Throughout this document, values are a machine-learned model's estimates of what the named functional would produce, not calculations or measurements. Some random noise has been added.

Method: ML-r2SCAN; property: segregation energy (best interface site versus semiconductor bulk, negative values favour pile-up); structure: Mo at an interstitial site at the junction of amorphous Tb2O3 and Si(001) (remark: an idealized interface; a learned potential made the glass); value: -0.7 eV.
The short answer is that the ML-HSE06 pair binding energy (neutral charge states, negative if unbound) for bulk hexagonal BN containing the Pt interstitial and one Na atom in an interstitial position as nearest neighbours is 2.69 eV.
Evaluating the defect-pair binding energy for one Ta atom in an interstitial position with the Li_Ga substitutional defect as its nearest neighbour in GaSb (remark: all defects neutral) with ML-HSE06 gives 1.56 eV.
Going by ML-r2SCAN, the bulk-to-interface transfer energy (dopant energy at the best interface site minus that in the semiconductor) for a substitutional Sb atom at the boundary between SiGe(001) and a film of Cr (bcc) (remark: an idealized interface) should be -0.7 eV.
The table lists the ML-HSE06 association energy (energy released on pairing, with all species neutral) for a vacancy left by a missing O atom in the first coordination shell of a single Y atom replacing Be in wurtzite BeO as 1.0 eV.
